* Nb$_{2}$BaRb$_{2}$O$_{7}$ (space group C2/m): ML-r²SCAN hole effective mass 4 m₀
* V$_{2}$ICl$_{5}$ (space group P1): ML-r2SCAN+U+rVV10 hole effective mass 7 m₀
* CsHS$_{2}$O$_{7}$ (space group P-1): ML-r²SCAN hole effective mass 23 m₀
* W$_{4}$Nb$_{3}$La$_{7}$O$_{30}$ (space group P-1): ML-r²SCAN hole effective mass 9 m₀
* Cs2SrMgCl6 (space group Fm-3m): ML-r2SCAN+rVV10 hole effective mass 2.5 m₀
* MgTi4O9 (space group I4/mcm): ML-r²SCAN hole effective mass 3 m₀
* Tl$_{3}$SbSe$_{4}$ (space group I-43m): ML-r2SCAN+rVV10 hole effective mass 0.7 m₀
* ZnVO(AsO4) (space group Pnma): ML-r2SCAN+U hole effective mass 5 m₀